Task: estimate the ML-HSE06 with spin-orbit coupling where it matters, over all directions result for gallium aluminum oxide (Ga$_{2}$Al$_{4}$O$_{9}$) (P6$_{3}$cm, No. 185) (carriers: both).
Answer: average electron effective mass 0.39 mₑ

Task: estimate the ML-r2SCAN+rVV10 result for Ba$_{2}$Sb$_{4}$Se$_{10}$Si (P4$_{2}$/mbc, No. 135).
Answer: average electron effective mass 0.38 mₑ

Q: What does ML-r2SCAN+rVV10 give for sodium yttrium actinium sulfide (Na$_{2}$YAcS$_{4}$) (P2/m, No. 10)?
A: The average electron effective mass is 0.62 mₑ.

Q: What does ML-r2SCAN+rVV10 give for F$_{9}$SbXe$_{2}$ (Cc, No. 9)?
A: The average electron effective mass is 1.92 mₑ.

Task: estimate the ML-r2SCAN+rVV10 result for monoclinic Sr₃LaScN₄ (No. 14).
Answer: average electron effective mass 0.50 mₑ

Q: What does ML-r2SCAN+rVV10 give for Ag$_{2}$Cl$_{30}$K$_{3}$Li$_{10}$Tl$_{15}$ (P3, No. 143)?
A: The average electron effective mass is 0.94 mₑ.

Q: What does ML-r2SCAN+rVV10 give for ClGe$_{9}$H$_{13}$NO$_{2}$P (P$\bar{1}$, No. 2)?
A: The average electron effective mass is 1.46 mₑ.

Task: estimate the ML-r2SCAN+U+rVV10 result for Cs2MnGeBr6 (Fm-3m).
Answer: average electron effective mass 0.35 mₑ

Task: estimate the ML-r2SCAN result for tin vanadium oxide (SnV$_{2}$O$_{6}$) (C2/c, No. 15).
Answer: average electron effective mass 3.3 mₑ

Q: What does ML-r2SCAN+rVV10 give for francium silver sulfide (FrAg$_{3}$S$_{2}$) (P$\bar{3}$m1, No. 164)?
A: The average electron effective mass is 0.42 mₑ.

Q: What does ML-r2SCAN+rVV10 give for H$_{18}$N$_{4}$Si$_{24}$ (P$\bar{1}$, No. 2)?
A: The average electron effective mass is 0.90 mₑ.

Q: What does ML-r2SCAN give for As$_{2}$Ba$_{10}$Mg$_{5}$O$_{30}$W$_{3}$ (I4/m, No. 87)?
A: The average electron effective mass is 1.71 mₑ.